formula	space group	theory	conduction-band effective mass [m_e]
CsLi2PSe4	I-42m	ML-r²SCAN+rVV10	0.58